Estimated by a model fitted to DFT

ML-predicted HSE06 run on HfO2 (space group Pca21), Te_O-V_O complex finished: stabilization energy of the pair in Te_O(+6) + v_O(+2) → Te_O–v_O(+8) = -0.98 eV
ML-predicted HSE06 run on diamond cubic Si (space group Fd-3m), N interstitial beside a Cr interstitial (remark: shallow levels aren't counted) finished: +1/0 level relative to the VBM = 0.42 eV
ML-estimated HSE06 run on alpha-quartz SiO2 (space group P3221), Na_i defect adjacent to an extra O atom between lattice sites (remark: shallow levels aren't counted) finished: ε(0/-1) above the valence band maximum = 3.26 eV
ML-HSE06 run on α-Al2O3, Ge on Al's site next to W on Al's site (remark: shallow levels aren't counted) finished: transition level below conduction band (-1/-2) = 1.33 eV
ML-HSE06 run on wurtzite GaN (space group P63mc), single Na interstitial paired with a single F interstitial at nearest-neighbour distance finished: pair binding energy at total charge 0 = 0.85 eV
ML-HSE06 run on 4H-SiC, 1NN complex of a single Fe interstitial with the C vacancy finished: equilibrium binding energy at mid-gap = 2.19 eV